Calculated results with some random noise added

According to approximate r2SCAN, the +1 state of Li on interstitial sites in BAs (space group F-43m) (zinc-blende) has a hopping barrier for long-range diffusion (in all three dimensions) of 1.23 eV.
At the approximate HSE06 level, germanium at an indium site next to a fluorine atom at an interstitial site in bixbyite In2O3 (space group Ia-3) (remark: Ge_In–F_i can rearrange into a lower defect; F_i can rearrange into a lower defect) shows a binding energy (positive if they attract) (Fermi level at the conduction band's bottom) of 0.66 eV.
According to approximate HSE06, the F_O-Zr_Al complex in α-Al2O3 has a distance of the +2/+1 level below the conduction band of 2.33 eV.
According to approximate HSE06, the Al_Hf-Sc_Hf pair in polar orthorhombic HfO2 (space group Pca21) (remark: the host may rearrange around Al_Hf–Sc_Hf(0)) has a transition level above valence band (0/-2) of 1.7 eV.
According to approximate HSE06, a complex of gallium in place of one arsenic atom and zinc in place of one gallium atom in zinc-blende GaAs has a fixed-charge binding energy for Ga_As(0) + Zn_Ga(-1) → Ga_As–Zn_Ga(-1) of 0.37 eV.
According to approximate r2SCAN, Sn migration by the interstitial mechanism in BN (space group P63/mmc) (hexagonal, charge +2) has a migration barrier (within the (0 0 1) plane) of 0.06 eV.
According to approximate HSE06, an extra Li atom between lattice sites in the first coordination shell of Mn substituting for Ga in wurtzite GaN has a ε(+1/0) referenced to the valence band edge of 0.85 eV.
At the approximate HSE06 level, N_S with a neighbouring V_S carrying total charge -1 in ZnS (space group F-43m) (zinc-blende) (remark: The lowest form's or the saddle's largest moves, in the smaller cell and then in HSE06, add up to over 0.8 Å, so HSE06's value is less sure) shows a migration barrier (in all three dimensions) of 3.9 eV.